Estimates, from a fitted model

Columns: ML-estimated band gap [electronvolts]; ML-estimated isotropic shear modulus [GPa]; ML-estimated highest phonon frequency [cm⁻¹]; ML-estimated coefficient of thermal expansion [10⁻⁶/K]; ML-estimated Young's modulus [GPa]
Li0.5Zn0.5GeGaN3: 3.27 89 825 6.1 220
CsZnAsSe3 (space group No. 14): 1.96 10.0 290 24.2 26
Sb2Se2.9O0.1: 1.14 14.5 289 19.2 35
Ba2Ca1.2Zn0.8Bi2S: 0.56 20.7 281 16.8 51
SrNiGe2O6: 3.70 54 881 10.5 130
Cd0.96Ge0.04Se: 1.81 15.3 202 4.2 42
ZnIn0.1Ga1.9S4: 3.49 29.5 372 8.2 76
Al0.97Mn0.03Br3O9: 4.67 18.2 929 32.4 45